Estimates for ideal, clean interfaces

Rh(001) on Ca-ended CaSnO3(010) (orthorhombic perovskite structure); ML-r²SCAN+rVV10 (remark: this method failed a lab check: a work of adhesion's change between two substrates); separation work: 1.39 J/m²
C2/c Cu6Sn5(001) on F-43m ZnS(110); ML-r²SCAN+rVV10 (remark: this method failed a lab check: work of separation); ideal work of separation (W_sep): 0.84 J/m²